Machine-learning estimates, not calculations

[surrogate r2SCAN+rVV10] Ca₃PN (100) on rubidium hydride (100): separation work = 0.5 J/m^2
[surrogate r2SCAN+rVV10] P4/mmm MnPt(001) on Fm-3m MgS(100) (remark: this method failed a lab check: work of separation): separation work = 1.1 J/m^2
[surrogate r2SCAN+rVV10] Cu₃Al (100) on β-Co (100): separation work = 3.7 J/m^2
[surrogate r2SCAN+rVV10] Zn(0001) on Sr-ended SrHfO3(101) (orthorhombic perovskite structure) (remark: this method failed a lab check: a work of adhesion's change between two substrates): ideal work of separation (W_sep) = 0.9 J/m^2
[surrogate r2SCAN+rVV10] P-62m TaN(10-10) on R-3m TlErS2(0001) (remark: this method failed a lab check: work of separation): separation work = 1 J/m^2
[surrogate r2SCAN+rVV10] lead fluoride (110) on tricalcium tungstate (101̄): separation work = 1.5 J/m^2
[surrogate r2SCAN+rVV10] Fm-3m NdSe(100) on P21/c Ba2Bi2O5(011) (remark: this method failed a lab check: work of separation): separation work = 1.1 J/m^2
[surrogate r2SCAN+rVV10] sodium fluoride (100) on CaPtO₃ (001): separation work = 0.6 J/m^2
[surrogate r2SCAN+rVV10] lanthanum monoselenide (100) on CoGa (110): separation work = 1.7 J/m^2
[surrogate r2SCAN+rVV10] titanium aluminide (001) on Ga₃PO₇ (112̄0) (remark: this method failed a lab check: work of separation): separation work = 3.9 J/m^2
[surrogate r2SCAN+rVV10] Ru₂B₃ (101̄1) on tetraindium tritelluride (010) (remark: this method failed a lab check: work of separation): separation work = 1.3 J/m^2
[surrogate r2SCAN+rVV10] hexagonal lanthanum (0001) on niobium digermanide (0001): separation work = 2.8 J/m^2
[surrogate r2SCAN+rVV10] titanium aluminide (101) on copper indium sulfide (110) (remark: this method failed a lab check: work of separation): separation work = 2.1 J/m^2
[surrogate r2SCAN+rVV10] Fd-3m YRh2(110) on Fm-3m NbN(100): separation work = 2.7 J/m^2
[surrogate r2SCAN+rVV10] Pm-3n Nb3Sn(100) on Pm-3m CsPbBr3(100) (remark: this method failed a lab check: work of separation): separation work = 1.4 J/m^2
[surrogate r2SCAN+rVV10] P63/mmc Be(0001) on P4/mmm TiAl(101): separation work = 3.3 J/m^2
[surrogate r2SCAN+rVV10] Fm-3m Pb(111) on Fm-3m Cu(110): separation work = 2.1 J/m^2
[surrogate r2SCAN+rVV10] P4/mbm Nb3B2(100) on Ccce AuSn4(001): separation work = 2.5 J/m^2
[surrogate r2SCAN+rVV10] tantalum (110) on Ta₂GaC (0001): separation work = 5.7 J/m^2
[surrogate r2SCAN+rVV10] aluminum (110) on nickel antimonide (101̄0): separation work = 1.7 J/m^2
[surrogate r2SCAN+rVV10] ditungsten carbide (101) on CuRhO₂ (101̄4) (remark: this method failed a lab check: work of separation): separation work = 4.1 J/m^2
[surrogate r2SCAN+rVV10] lithium (111) on sodium (111): separation work = 0.6 J/m^2
[surrogate r2SCAN+rVV10] tin (100) on strontium titanate (100) (remark: this method failed a lab check: work of separation): separation work = 0.6 J/m^2
[surrogate r2SCAN+rVV10] manganese(II) oxide (100) on Ba₂HfS₄ (001): separation work = 0.7 J/m^2
[surrogate r2SCAN+rVV10] Fm-3m MgS(100) on C2221 Y3TaO7(010): separation work = 0.8 J/m^2
[surrogate r2SCAN+rVV10] nickel monoaluminide (110) on copper(I) sulfide (100) (remark: this method failed a lab check: work of separation): separation work = 1.1 J/m^2
[surrogate r2SCAN+rVV10] P63/mcm Sc5Ge3(10-10) on I4/mmm MoSi2(001): separation work = 3.3 J/m^2
[surrogate r2SCAN+rVV10] cobalt aluminide (110)–Ca-terminated calcium zirconate (010) interface (remark: this method failed a lab check: a work of adhesion's change between two substrates): ideal work of separation (W_sep) = 1 J/m^2
[surrogate r2SCAN+rVV10] TiRe (100) on LaCd (110): separation work = 3.3 J/m^2
[surrogate r2SCAN+rVV10] platinum silicide (100) on lead selenide (111) (remark: this method failed a lab check: work of separation): separation work = 1 J/m^2
[surrogate r2SCAN+rVV10] aluminum (111)–lithium aluminate (100) interface (remark: this method failed a lab check: a work of adhesion's change between two substrates): ideal work of separation (W_sep) = 0.4 J/m^2
[surrogate r2SCAN+rVV10] zinc (0001)–Ta-terminated tantalum diboride (0001) interface (remark: this method has passed no lab check, and failed one on pairs that react): ideal work of separation (W_sep) = 3.4 J/m^2